Estimates, from a fitted model

// Ge1 K1 Lu1 S4: ML-estimated bandgap is 3.21 electron volts

Using H1 P1 Y1? Its ML-estimated longitudinal sound velocity is 5.9 km/s.

Near room temperature, the ML-estimated polycrystalline shear modulus of Ce0.4Nd0.6C6 is 97 GPa.

C3 Fe2 Zr2 features an ML-estimated hardness H of 11 GPa.

The ML-estimated Debye characteristic temperature of Li2SiPd3 is on the order of 219 K.

IIRC the ML-estimated volume per atom of Mg1 O10 Ti2 V2 is around 12.83 Å³.

Take the ML-estimated shear modulus μ of Al0.59In0.41 to be 12.0 GPa.

The ML-estimated band gap of Zn0.3Cd2.7P2 is 0.77 eV.